Estimated by a model fitted to DFT

When the Se_O–Ca_Hf pair in m-HfO2 is calculated with surrogate HSE (remark: shallow levels aren't counted), the transition level above valence band (0/-2) is 2.5 eV.